Machine-learning estimates, not calculations

rock-salt KF (100) with a cubic BaMoO3 (100) overlayer / ML-estimated r2SCAN+rVV10 (remark: this method failed a lab check: work of separation) / work of separation 1.02 J/m²
TaN (11-20) (P-62m) with a cubic YPt3 (100) overlayer / ML-estimated r2SCAN+rVV10 / work of separation 2.67 J/m²
I41/amd Sn(100) on Pm-3m ZrRh3(111) / ML-estimated r2SCAN+rVV10 / work of separation 2.99 J/m²
pyrochlore Ca2Ta2O7 (110) with a cubic LaNi2 (110) overlayer / ML-estimated r2SCAN+rVV10 (remark: this method failed a lab check: work of separation) / work of separation 1.35 J/m²